Surrogate-model predictions

formula; functional; work of separation (WoS) [J m⁻²]
P63/mmc GaSe(0001) on R-3m Bi2Se3(0001); ML-r2SCAN+rVV10; 0.2